LiAc₂WO₆ (space group #14), (101̄) slab | ML-r2SCAN+U | IP: 3.30 eV
Cu₃Au (111)/ScB₂ (101̄1) | ML-r2SCAN+rVV10 (remark: this method failed a lab check) | ideal work of separation (W_sep): 2.89 J/m^2
amorphous 85Ga₂O₃·11Sc₂O₃·4Y₂O₃ | an ML model of a learned potential | density: 4.29 g/cm³
Ca₂U₂Mn₁₈Cr₃O₂₈ (space group #15) | ML-r2SCAN+U+rVV10 | G-modulus: 54 GPa
BaNiCuP₂ (space group #129) | ML-r2SCAN meta-GGA | E_f: -0.70 eV atom⁻¹
HgSi₂O₅ (space group #2) | ML-r2SCAN, quasi-harmonic to first order | direction-averaged linear expansion coefficient αL(300 K) computed with the r2SCAN functional: 8.2 ppm/°C
In₀.₁₈₇₅Ga₀.₈₁₂₅As₀.₃₁₂₅Sb₀.₆₈₇₅/Al₀.₅Ga₀.₅As₀.₁₂₅Sb₀.₈₇₅ heterojunction, strained to In₀.₀₆₂₅Al₀.₉₃₇₅Sb (001) | ML-HSE06 + spin-orbit coupling (remark: this method failed a lab check) | conduction band offset of Al₀.₅Ga₀.₅As₀.₁₂₅Sb₀.₈₇₅ with respect to In₀.₁₈₇₅Ga₀.₈₁₂₅As₀.₃₁₂₅Sb₀.₆₈₇₅: 0.71 eV
a-La₀.₈Zr₀.₂O₁.₃₇N₀.₁₅/Si heterojunction | ML-r2SCAN with hybrid band edges (remark: a learned potential made the glass; this method failed a lab check) | conduction band discontinuity (barrier for electrons): 1.52 eV
Ba₃Sr₄Mg (space group #123), (111) slab | an ML model of the study of adsorption in HSE06 (starting from r2SCAN's structures) | energy of adsorption of OH from the Heyd–Scuseria–Ernzerhof (HSE06) functional: -2.22 eV
amorphous Te85Pb15 oxide | ML-r2SCAN+rVV10 (remark: a learned potential made the glass) | E-modulus: 39.2 GPa
AgRhF₅ (space group #15) | ML-HSE06 hybrid DFT | estimated band gap: 0.88 eV
Zr₃Ti₃N (space group #225) | ML-DFT (PBEsol) | electron-phonon resistivity at 300 K: 175 uOhm cm